Machine-learning estimates, not calculations

ML-estimated r2SCAN+rVV10 gives Pm-3m TiRu(110) on Pbcn V2C(110) a work of separation of 4.55 J/m². ML-estimated r2SCAN+rVV10 gives a film of Mn5Si3-type Y$_{5}$Si$_{3}$(10$\bar{1}$0) on monoclinic Sr$_{2}$Ru$_{3}$O$_{10}$(100) a work of separation of 4.51 J/m². ML-estimated r2SCAN+rVV10 gives a film of cubic VFeSb(110) on rhombohedral Al$_{2}$O$_{3}$(0001) a work of separation of 1.1 J/m². ML-estimated r2SCAN+rVV10 predicts that a film of tetragonal PdS(101) on tetragonal MgF$_{2}$(110) has a work of separation of 0.56 J/m². ML-estimated r2SCAN+rVV10 gives a film of tetragonal Fe$_{2}$B(001) on monoclinic Gd$_{3}$BiO$_{3}$(001) (remark: this method failed a lab check: work of separation) a work of separation of 1.9 J/m². ML-estimated r2SCAN+rVV10 predicts that a film of cubic YPd$_{3}$(100) on bct In(001) has a work of separation of 3.05 J/m². ML-estimated r2SCAN+rVV10 gives a film of anti-ThCr2Si2-type Gd$_{2}$BiO$_{2}$(001) on monoclinic InTaO$_{4}$(110) (remark: this method failed a lab check: work of separation) a work of separation of 3.27 J/m². ML-estimated r2SCAN+rVV10 predicts that Fm-3m Al(111) on Fm-3m NdSb(100) has a work of separation of 1.13 J/m². ML-estimated r2SCAN+rVV10 predicts that a film of cubic ZrMo$_{2}$(110) on rhombohedral Sb$_{2}$Te$_{2}$Se(0001) (remark: this method failed a lab check: work of separation) has a work of separation of 2.5 J/m². ML-estimated r2SCAN+rVV10 predicts that V(110) on rutile-type OsO$_{2}$(101) (remark: this method has passed no lab check, and failed one on pairs that react) has a work of separation of 5.8 J/m². ML-estimated r2SCAN+rVV10 gives a film of cubic Ni$_{3}$Ge(100) on cubic ScPt(110) a work of separation of 3.94 J/m². ML-estimated r2SCAN+rVV10 gives a film of orthorhombic HfSi(110) on orthorhombic antiperovskite Ba$_{3}$GeO(010) (remark: this method failed a lab check: work of separation) a work of separation of 1.57 J/m². ML-estimated r2SCAN+rVV10 gives a film of pyrite-type PdSb$_{2}$(111) on cubic PtSn$_{2}$(111) a work of separation of 2.01 J/m². ML-estimated r2SCAN+rVV10 gives a film of cubic Hg$_{3}$S$_{2}$Cl$_{2}$(100) on chalcopyrite CuInTe$_{2}$(001) a work of separation of 0.91 J/m². ML-estimated r2SCAN+rVV10 predicts that a film of cubic HfW$_{2}$(100) on cubic YPd$_{3}$(100) has a work of separation of 4.7 J/m². ML-estimated r2SCAN+rVV10 gives a film of hexagonal NbB$_{2}$(0001) on orthorhombic Cr$_{3}$C$_{2}$(001) a work of separation of 5.2 J/m². ML-estimated r2SCAN+rVV10 predicts that a film of hexagonal close-packed Lu(10$\bar{1}$1) on orthorhombic YGe(001) has a work of separation of 2.14 J/m². ML-estimated r2SCAN+rVV10 gives a film of half-Heusler TmNiSb(110) on tetragonal Ba$_{2}$CaWO$_{6}$(112) a work of separation of 1.75 J/m². ML-estimated r2SCAN+rVV10 gives a film of tetragonal TaO$_{2}$(100) on tetragonal Mo$_{5}$Si$_{3}$(110) a work of separation of 2.21 J/m². ML-estimated r2SCAN+rVV10 predicts that Au(001) on rhombohedral perovskite-type LaAlO$_{3}$(11$\bar{2}$0) (remark: this method failed a lab check: a work of adhesion's change between two substrates) has a work of separation of 0.88 J/m². ML-estimated r2SCAN+rVV10 predicts that a film of cubic InP(110) on tetragonal BiOI(001) has a work of separation of 0.25 J/m². ML-estimated r2SCAN+rVV10 predicts that a film of cubic antiperovskite K$_{3}$OI(110) on chalcopyrite-type ZnSnSb$_{2}$(110) has a work of separation of 0.33 J/m². ML-estimated r2SCAN+rVV10 gives a film of face-centered cubic Pt(111) on orthorhombic Ca$_{2}$SnO$_{4}$(010) (remark: this method failed a lab check: work of separation) a work of separation of 1.75 J/m². ML-estimated r2SCAN+rVV10 predicts that a film of face-centered cubic Rh(111) on cubic TiRu(100) has a work of separation of 5.71 J/m². ML-estimated r2SCAN+rVV10 gives a film of cubic LaZn(110) on orthorhombic K$_{2}$PtS$_{2}$(001) (remark: this method failed a lab check: work of separation) a work of separation of 0.62 J/m². ML-estimated r2SCAN+rVV10 predicts that Cd(0001) on α-MoB-type MoB(112) (remark: this method has passed no lab check, and failed one on pairs that react) has a work of separation of 1.86 J/m². ML-estimated r2SCAN+rVV10 gives Pt(001) on orthorhombic perovskite-type LaGaO$_{3}$(100) (remark: this method failed a lab check: a work of adhesion's change between two substrates) a work of separation of 1.8 J/m². ML-estimated r2SCAN+rVV10 gives a film of bct In(110) on tetragonal Pt$_{2}$Si(100) a work of separation of 2.26 J/m². ML-estimated r2SCAN+rVV10 gives a film of 3C-Ag(111) on cubic Nb$_{3}$Ge(110) a work of separation of 2.67 J/m². ML-estimated r2SCAN+rVV10 gives a film of cubic Ir(111) on monoclinic MoO$_{2}$(10$\bar{1}$) a work of separation of 2.49 J/m². ML-estimated r2SCAN+rVV10 predicts that a film of B2 NdCd(110) on tetragonal HgCdTe$_{2}$(100) [zincblende (110)] (remark: this method failed a lab check: work of separation) has a work of separation of 1.48 J/m². ML-estimated r2SCAN+rVV10 gives Cmcm Pd3Te2(110) on R-3m NaErS2(0001) (remark: this method failed a lab check: work of separation) a work of separation of 0.69 J/m².